According to ML-r²SCAN, Sc₃PdSn₂S₂ in P3m1 has an interband ε2 (0.75 eV) of 38.4.
At the ML-r²SCAN level, TaCo6B6 in P6/mmm shows an interband ε2 (0.75 eV) of 44.8.
At the ML-r²SCAN level, MnPt6Ge in P4/mmm shows an interband ε2 (0.75 eV) of 35.7.
At the ML-r²SCAN level, Zr₁₀ScTiN₁₂ in C2 shows an interband ε2 (0.75 eV) of 19.9.
At the ML-r²SCAN level, ZrCu₂Zn₃ in P6₃/mmc shows an interband ε2 (0.75 eV) of 53.
According to ML-r²SCAN, Ca21Nb28Zn2Au15 in C2/m has an interband ε2 (0.75 eV) of 49.2.
According to ML-r2SCAN+rVV10, Gd₂RhPdBi₄ in Amm2 has an interband ε2 (0.75 eV) of 42.9.
According to ML-r²SCAN, Mn2AsC in R-3m has an interband ε2 (0.75 eV) of 40.1.
According to ML-r²SCAN, Rh₆PdMg₅ in Cmmm has an interband ε2 (0.75 eV) of 55.
According to ML-r²SCAN, Au₂RhNi₃Si₄ in P-31c has an interband ε2 (0.75 eV) of 30.3.
At the ML-r²SCAN level, ScPdNi₂ in Cmcm shows an interband ε2 (0.75 eV) of 34.2.
At the ML-r²SCAN level, YAg₃Au in P2₁/m shows an interband ε2 (0.75 eV) of 50.7.
At the ML-r²SCAN level, NbNi₄P₂ in P4₂/mnm shows an interband ε2 (0.75 eV) of 54.
At the ML-r²SCAN level, Pr2U2Ni4BiC in P-3m1 shows an interband ε2 (0.75 eV) of 39.3.
At the ML-r2SCAN+rVV10 level, CeSc₅Se₄S in R3m shows an interband ε2 (0.75 eV) of 40.8.
At the ML-r²SCAN level, CaRh₄Mn₈ in I4/mmm shows an interband ε2 (0.75 eV) of 44.6.
According to ML-r²SCAN, Sn3CrGe12 in P4/mmm has an interband ε2 (0.75 eV) of 42.1.
According to ML-r²SCAN, Co₂IrGa in P4/mmm has an interband ε2 (0.75 eV) of 42.5.
At the ML-r2SCAN+rVV10 level, Na₂La₁₀P₂IrSe₉ in P3m1 shows an interband ε2 (0.75 eV) of 17.4.
According to ML-r²SCAN, La₂PtZn₃Al₄ in P-4m2 has an interband ε2 (0.75 eV) of 36.5.
At the ML-r²SCAN level, NdPtSb in P6₃mc shows an interband ε2 (0.75 eV) of 10.3.
According to ML-r2SCAN+rVV10, Ge12H2AgCl2N4 in P2/c has an interband ε2 (0.75 eV) of 4.36.
At the ML-r²SCAN level, Y2Si in Pnma shows an interband ε2 (0.75 eV) of 25.9.
According to ML-r²SCAN, Mg2Au4Al3Ga in P-4m2 has an interband ε2 (0.75 eV) of 61.